# Neural-network predictions (not calculations)

rhombohedral Ag₃AsS₃(112̄0) on rhombohedral RbLaO₂(101̄4); ML-r²SCAN+rVV10 with HSE06 band edges; valence offset (film less substrate) 1.1 eV
tetragonal AlInP₂(100) [zincblende (110)] on cubic ZnS(110); ML-r²SCAN+rVV10 with HSE06 band edges; valence offset (film less substrate) 1.0 eV
I4/mmm Ca2ZnN2(001) on P63/mmc Mg3BN3(10-10); ML-r²SCAN+rVV10 with HSE06 band edges; valence offset (film less substrate) 1.1 eV
rhombohedral BaTiF₆(101̄0) on tetragonal Pb₂ZrTiO₆(110) [perovskite (100)]; ML-r²SCAN+rVV10 with HSE06 band edges; valence offset (film less substrate) -4.4 eV
cubic K₂S(110) on cubic K₃OI(100); ML-r²SCAN+rVV10 with HSE06 band edges; valence offset (film less substrate) -0.7 eV
orthorhombic Sb₂Se₃(100) on orthorhombic Ca₂GeO₄(010), fit 2; ML-r²SCAN+rVV10 with HSE06 band edges; valence offset (film less substrate) 2.2 eV
I41/amd HfSiO4(110) on I4/mmm Ba2HfS4(001); ML-r²SCAN+rVV10 with HSE06 band edges; valence offset (film less substrate) -3.1 eV
cubic ScN(100) on orthorhombic CdP₂(100); ML-r²SCAN+rVV10 with HSE06 band edges; valence offset (film less substrate) 0.0 eV
F-43m AlSb(110) on Fd-3m Ge(110); ML-r²SCAN+rVV10 with HSE06 band edges; valence offset (film less substrate) -0.7 eV
hexagonal WSe₂(0001) on orthorhombic BaSiO₃(001); ML-r²SCAN+rVV10 with HSE06 band edges; valence offset (film less substrate) 1.6 eV
P3221 SiO2(01-11) on I-42d CuInSe2(110); ML-r²SCAN+rVV10 with HSE06 band edges; valence offset (film less substrate) -3.6 eV
R-3m RbTbSe2(10-11) on Fm-3m MgSe(100); ML-r²SCAN+rVV10 with HSE06 band edges (remark: 4f levels left out); valence offset (film less substrate) 0.0 eV